# Approximate values from a learned model (not first-principles results)

BaAl11Bi3Te18Se4 (space group C2) was studied in ML-r2SCAN+rVV10, where its estimated energy gap equals 1.67 eV.
a VNb2Re3(10-10) slab (space group P-3m1) was studied in ML-r2SCAN meta-GGA, where its surface energy σ equals 3.48 J/m².
Within ML-r2SCAN meta-GGA, a ZnTcN2(10-12) slab (space group P63/mmc) is found to have an E_vac − E_VBM of 4.60 eV.
Within ML-HSEsol, SiMoO4F2 (space group P-1) is found to have an estimated energy gap of 4.11 eV.
Within ML-HSE06 hybrid DFT, Al_Ge in Ba2GeTe2Se2 (space group P21/m) (remark: further charges may be stable) is found to have a (0/-) defect level above the top of the valence band of 0.20 eV.
an Y4Mn2VTeS6(010) slab (space group Pmm2) was studied in ML-r2SCAN+rVV10, where its surface energy σ equals 0.87 J/m².
a LiTiRhGe(110) slab (space group F-43m) (from the bulk band edges) was studied in ML-HSE06 hybrid DFT, where its E_vac − E_VBM equals 3.72 eV.
Within ML-r2SCAN+rVV10, RbRa2In3PBr7 (space group Fddd) is found to have an electron band mass of 0.45 mₑ.
The (001) surface of Mg2HgCdSe4 (space group I-42m) was studied in ML-r2SCAN meta-GGA, where its E_vac − E_VBM equals 6.22 eV.
Within ML-r2SCAN and HSE06, Sr4CoO6 (space group R-3c) is found to have a static dielectric constant ε_0 of 14.7.
BaCuSn3 (space group I4mm) was studied in ML-r2SCAN+rVV10, quasi-harmonic to first order, where its direction-averaged linear expansion coefficient α_L(300 K) computed with the r2SCAN functional equals 16.3 10⁻⁶/K.
Fe(110) on Hf-ended SrHfO3(010) (orthorhombic perovskite structure) was studied in ML-r2SCAN+rVV10 (remark: this method failed a lab check), where its work of separation equals 1.66 J/m².